Rough figures, taken from calculations and perturbed at random

monoclinic HfO2, lanthanum substituting for hafnium paired with sulfur substituting for oxygen
functional: approximate HSE
remark: a level of La_Hf–S_O may be missing
complex binding energy for La_Hf (q = -1) + S_O (q = 0) → (La_Hf–S_O) (q = -1) (positive means attraction): 0.28 eV

α-Al2O3 in R-3c, C on O's site next to Zr on Al's site
functional: approximate HSE
complex binding energy for C_O (q = -1) + Zr_Al (q = +1) → (C_O–Zr_Al) (q = 0) (positive means attraction): 1.52 eV